{"formula": "amorphous Co₈₁Y₅P₁₄", "xc": "ML-r2SCAN", "remark": "a learned potential made the glass; the modulus is about 15% above a fully relaxed glass's", "Young modulus [GPa]": 146}
{"formula": "NiS(10-11)/Ca₂Ge(100) contact, coincidence cell 2", "xc": "ML-r2SCAN+rVV10 with HSE06 band edges", "remark": "this method failed a lab check", "electron Schottky barrier [eV]": 0.76}
{"formula": "Cu₇Sr₅K₇O₁₂", "sg": "Amm2", "xc": "ML-r2SCAN+U", "predicted E_g [eV]": 2.35}
{"formula": "Ni4SnSr", "sg": "Cmcm", "case": "(132) surface", "xc": "ML-r2SCAN", "ΔE_H* (r2SCAN) [eV]": -0.92}
{"formula": "amorphous ZrO₀.₁₃₈N₁.₂₄₁", "xc": "ML-r2SCAN", "remark": "a learned potential made the glass", "static dielectric constant ε_0": 30.0}
{"formula": "TbPt2Ti", "sg": "P-6m2", "xc": "ML-r2SCAN", "K_0 [GPa]": 148}
{"formula": "interface of InₓGa₁₋ₓAs (x = 0.5) with MgS₁₋ₓSeₓ (x = 0.75) (substrate: GaSb(110))", "xc": "ML-HSE06 + SOC", "remark": "this method failed a lab check", "valence band offset ΔE_v (positive if lower in MgS₀.₂₅Se₀.₇₅) [eV]": 1.87}
{"formula": "Zn₂CuAs₂O₈", "sg": "C2/c", "xc": "ML-r2SCAN", "effective mass of a hole (m*_h) [mₑ]": 7.7}